Compound	Symmetry	Functional	Remark	Electronic band gap at the r2SCAN level without SOC [eV]
barium neodymium indium oxide (Ba$_2$NdInO$_5$)	Cmc2$_1$, orthorhombic	ML-r²SCAN	4f levels left out	3.01
cesium silver thallium chloride (CsAgTl$_2$Cl$_8$)	R$\bar{3}$, rhombohedral	ML-r²SCAN	-	1.34
C$_{16}$H$_{26}$Cl$_4$Dy$_2$O$_8$Pt	P$\bar{1}$, triclinic	ML-r²SCAN	4f levels left out	2.73
C15H13BrO3W	P21	ML-r²SCAN	-	2.65
Cs5Mo4SbO16	P-1	ML-r²SCAN	-	3.79
Br2 O6 Ra1	C2/c, monoclinic	ML-r²SCAN	-	4.77
Cu1 Mn1 Na1 Ni1 O3	C2/c, monoclinic	ML-r²SCAN	-	0.82
C1 K1 N3 O6	P2$_1$/c, monoclinic	ML-r²SCAN	-	2.86
Ba2 Br2 Po1	P$\bar{3}$m1, trigonal	ML-r²SCAN	-	2.81
barium calcium uranium oxide (BaCaU$_2$O$_8$)	R$\bar{3}$m, rhombohedral	ML-r²SCAN	-	2.40
F6 H8 N2 Zr1	P$\bar{3}$m1, trigonal	ML-r²SCAN	-	7.25
C20 Cl10 F8 O4	P$\bar{1}$, triclinic	ML-r²SCAN	-	2.40
Ag4 Bi1 Ga2 S8 Sb1	Fmm2, orthorhombic	ML-r²SCAN	-	1.06
sodium rubidium actinium chloride (Na$_2$RbAcCl$_6$)	C2, monoclinic	ML-r²SCAN	-	5.81
Cs4(OCN)Cl3	Pbcn	ML-r²SCAN	-	4.73
KScGeSe3	P3	ML-r²SCAN	-	1.30
B2 C2 In2 Mo1 O12 Zr1	P$\bar{1}$, triclinic	ML-r²SCAN	-	1.29
orthorhombic SrUO$_4$	-	ML-r²SCAN	-	2.27
Hf7 O16 Si1	P$\bar{1}$, triclinic	ML-r²SCAN	-	4.86
copper indium zirconium sulfide (CuInZrS$_3$)	P2$_1$/m, monoclinic	ML-r²SCAN	-	0.68
Ca1 O4 Te1	Cmce, orthorhombic	ML-r²SCAN	-	2.26
potassium thallium zinc fluoride (K$_2$TlZn$_2$F$_7$)	I4/mmm, tetragonal	ML-r²SCAN	-	4.84
H14 I1 N1 O1 P16	P2$_1$, monoclinic	ML-r²SCAN	-	2.42
Cs3K6RbPrTa3Se14	I-42m	ML-r²SCAN	4f levels left out	2.49
C$_{22}$H$_{32}$N$_{12}$O$_{10}$Tl	P$\bar{1}$, triclinic	ML-r²SCAN	-	3.01
strontium gallium nitride (Sr$_3$Ga$_2$N$_4$)	Pnna, orthorhombic	ML-r²SCAN	-	2.09
Si10H10Ag3N3O12S2	Pc	ML-r²SCAN	-	2.94
Cd(N2H5)2(CrO4)2	P-1	ML-r²SCAN	-	2.98
Ge11H20N2O2	Pc	ML-r²SCAN	-	2.78
Rb2HfMgH8	P4/mmm	ML-r²SCAN	-	2.64
sodium cerium telluride (NaCeTe$_2$)	R$\bar{3}$m, rhombohedral	ML-r²SCAN	-	0.96